Output of a DFT surrogate for known or invented materials (not first-principles results).

a-SiAlBOxNy (Si:Al:B = 57:34:9, O:N = 60:40) by ML-DFT-r2SCAN (remark: a learned potential made the glass) => static dielectric constant 6.96
amorphous Ti59Co41 oxide by ML-DFT-r2SCAN (remark: a learned potential made the glass) => static dielectric constant 24.3
amorphous W62Sr38 oxide by ML-DFT-r2SCAN (remark: a learned potential made the glass) => static dielectric constant 10.2
a-W0.75Ga0.13Mg0.12O2.565 by ML-DFT-r2SCAN (remark: a learned potential made the glass) => static dielectric constant 9.5
amorphous Al65Si25W10 oxide by ML-DFT-r2SCAN (remark: a learned potential made the glass) => static dielectric constant 7.12
a-La0.92W0.08O1.62 by ML-DFT-r2SCAN (remark: a learned potential made the glass) => static dielectric constant 26.0
a-ZnHfCaOxNy (Zn:Hf:Ca = 68:20:12, O:N = 46:54) by ML-DFT-r2SCAN (remark: a learned potential made the glass) => static dielectric constant 16.4
amorphous In84Si7Hf5Sb4 oxide by ML-DFT-r2SCAN (remark: a learned potential made the glass) => static dielectric constant 15.7
a-Ge0.13As0.27S0.6 by ML-DFT-r2SCAN (remark: a learned potential made the glass) => static dielectric constant 7.6
amorphous Sr45Ta27W23Sn5 oxide by ML-DFT-r2SCAN (remark: a learned potential made the glass) => static dielectric constant 12.5
a-LaSiHfOxNy (La:Si:Hf = 47:34:19, O:N = 70:30) by ML-DFT-r2SCAN (remark: a learned potential made the glass) => static dielectric constant 19.0
a-Sn0.05Ge0.79As0.16 by ML-DFT-r2SCAN (remark: a learned potential made the glass) => static dielectric constant 24.7